Estimates from a network trained on simulations for possibly hypothetical materials (not first-principles results)

According to ML-r2SCAN shifted to the HSE06 gap, SnTl3NdO6 (Ibca, no. 73) has a birefringence value (Δn) at λ = 589 nm of 0.11.
At the ML-r2SCAN meta-GGA level, IrFeB2 (P21/m, no. 11) shows an E of 288 GPa.
At the ML-r2SCAN meta-GGA level, WCo3GaMn3 (R3m, no. 160) shows an imaginary part of the dielectric constant due to interband transitions at 1 eV of 31.
At the ML-r2SCAN meta-GGA level, GaMoTi3 (C2/m, no. 12) shows a largest local spin moment inside an integration sphere of 0.6 μB.